Neural-network predictions for materials that may not exist (not first-principles results)

Formula	Space group	Theory	Absorption of a small sphere in water (400 to 700 nm) [μm²/μm³]
Y2RuPtIn4	Amm2	ML-r2SCAN	15
AgTi2S4	Fd-3m	ML-r2SCAN	14
AlPt7Ca2Si3	I-4m2, No. 119	ML-r2SCAN	16
Au6Ag6Ni9Cu7	C2, No. 5	ML-r2SCAN	20
ZnIr2PdBa4	P-6m2, No. 187	ML-r²SCAN+rVV10	19
Nb9V2Sn3Ir	I4/mmm	ML-r2SCAN	11
MnAl4Ir	Cmmm	ML-r2SCAN	8.5
Zn2Au6Co	C2/m, No. 12	ML-r2SCAN	20
CuPd4La2Sb3	P-4m2, No. 115	ML-r2SCAN	19
Rh2LaGe	R-3m, No. 166	ML-r2SCAN	15
MnTiSb14Te9	C2/m, No. 12	ML-r2SCAN	8.8
Pt3DySi2	C2/m, No. 12	ML-r2SCAN	18
YZr2Au	P4mm	ML-r2SCAN	18
GaZnNbMn	C2, No. 5	ML-r2SCAN	12
Zn4AuPt3Mg2	P-4m2, No. 115	ML-r2SCAN	21
InAu6Ti2	C2/m, No. 12	ML-r2SCAN	12